Machine-learning estimates, not calculations

Calculations on a pair made of Be in an interstitial position and Ga-site Ca in monoclinic gallia with ML-estimated HSE06 yield a pair binding energy (isolated defects minus complex) for Ca<sub>Ga</sub><sup>-</sup> + Be<sub>i</sub><sup>2+</sup> ⇌ (Ca<sub>Ga</sub>-Be<sub>i</sub>)<sup>+</sup> of 1.13 eV. With ML-HSE06, we obtain for a pair made of an O self-interstitial and Al-site Li in alpha-aluminium oxide (R-3c, rhombohedral) a pair binding energy (isolated defects minus complex) for Li<sub>Al</sub><sup>2-</sup> + O<sub>i</sub><sup>2-</sup> ⇌ (Li<sub>Al</sub>-O<sub>i</sub>)<sup>4-</sup> of -0.89 eV. With ML-predicted HSE06, we obtain for a pair made of Zr-site Li and Zr-site Be in zircon-type ZrSiO<sub>4</sub> a pair binding energy (isolated defects minus complex) for Be<sub>Zr</sub><sup>2-</sup> + Li<sub>Zr</sub><sup>-</sup> ⇌ (Be<sub>Zr</sub>-Li<sub>Zr</sub>)<sup>3-</sup> of 0.31 eV. With ML-HSE06, we obtain for Sc on Zn's site next to interstitial Na in zinc-blende ZnS (F-43m) a pair binding energy (isolated defects minus complex) for neutral pair from neutral constituents of 0.97 eV. Calculations on a pair made of Cl in an interstitial position and Si-site Zr in sinoite (disilicon dinitride oxide) with surrogate HSE06 yield a pair binding energy (isolated defects minus complex) for Zr<sub>Si</sub><sup>2-</sup> + Cl<sub>i</sub><sup>-</sup> ⇌ (Zr<sub>Si</sub>-Cl<sub>i</sub>)<sup>3-</sup> of 0.22 eV. Calculations on a pair made of Si-site Sc and Si-site Ba in hafnon (hafnium orthosilicate) with ML-HSE06 yield a pair binding energy (isolated defects minus complex) for Ba<sub>Si</sub><sup>2+</sup> + Sc<sub>Si</sub><sup>0</sup> ⇌ (Ba<sub>Si</sub>-Sc<sub>Si</sub>)<sup>2+</sup> of 0.61 eV. With surrogate HSE06, we obtain for a pair made of Y-site Na and Y-site Ge in cubic yttrium(III) oxide a pair binding energy (isolated defects minus complex) for Ge<sub>Y</sub><sup>+</sup> + Na<sub>Y</sub><sup>-</sup> ⇌ (Ge<sub>Y</sub>-Na<sub>Y</sub>)<sup>0</sup> of 0.81 eV. Calculations on a pair made of H in an interstitial position and W-site K in tungstenite (tungsten disulphide) (P6<sub>3</sub>/mmc, hexagonal) with surrogate HSE06 yield a pair binding energy (isolated defects minus complex) for K<sub>W</sub><sup>2-</sup> + H<sub>i</sub><sup>+</sup> ⇌ (K<sub>W</sub>-H<sub>i</sub>)<sup>-</sup> of 1.92 eV.